Machine-learning estimates for possibly hypothetical materials.

When amorphous Si0.81Mg0.19O0.91N0.6 is calculated with an ML model of a learned potential, the specific mass is 2.7 g/cm^3.
When Li2PbHfF8 in I-4 is calculated with ML-r2SCAN+rVV10, the mh* is 6 m_0.
We ran ML-HSE on Al4Mn9Te11 in #25 and found that its predicted bandgap energy is 1.0 eV.
When NiBaGeO4 in #173 is calculated with ML-r²SCAN, the predicted bandgap energy is 2.5 eV.
We ran ML-r²SCAN on SnRhIn2 in R-3m and found that its rigidity modulus is 28 GPa.
When amorphous ZrO2–La2O3–TiO2 (74 mol% ZrO2, 10.5 mol% La2O3, 15.5 mol% TiO2) is calculated with ML-r2SCAN with HSE06's shift (remark: a learned potential made the glass; this method failed a lab check), the predicted Tauc gap is 4.6 eV.
When amorphous Sn25Hf10As18Se47 (at.%) is calculated with ML-r2SCAN+rVV10 (remark: a learned potential made the glass), the Young modulus is 28 GPa.
We ran ML-r²SCAN on the (112) face of Ta3ZrYO11 in #5 and found that its E_surf is 1.3 J m⁻².